La₀.₅Y₀.₅Sc₀.₇₅Lu₀.₂₅O₃/Ba₀.₅Pb₀.₅HfO₃, pseudomorphic on PbSnO₃(001); an ML model of a dielectric-dependent hybrid with spin–orbit coupling (remark: this method failed a lab check); conduction band offset (second layer relative to the first layer) -1.76 eV
SrHfO₃/PbHfO₃, pseudomorphic on BaZrO₃(001); an ML model of a dielectric-dependent hybrid with spin–orbit coupling (remark: this method failed a lab check); conduction band offset (second layer relative to the first layer) -1.75 eV
PbZr₀.₂₅Ti₀.₇₅O₃/LaLu₀.₇₅Y₀.₂₅O₃, pseudomorphic on SrTiO₃(001); an ML model of a dielectric-dependent hybrid with spin–orbit coupling (remark: this method failed a lab check); conduction band offset (second layer relative to the first layer) 3.58 eV
SrHf0.75Ti0.25O3/LaAl0.25Y0.75O3 on PbSnO3(001); an ML model of a dielectric-dependent hybrid with spin–orbit coupling (remark: this method failed a lab check); conduction band offset (second layer relative to the first layer) 2.07 eV